Estimates for ideal, clean interfaces

At the ML-estimated r²SCAN+rVV10 level, I41/a BaMoO4(001) on I4mm Pb2ZrTiO6(100) [perovskite (110)] shows a W_sep of 0.94 J/m².